Machine-learning estimates, not calculations

## Imm2 Cu2SnTe3(010) on R-3m HgIn(10-14)
ML-predicted r2SCAN+rVV10 results
work of separation: 0.73 J/m²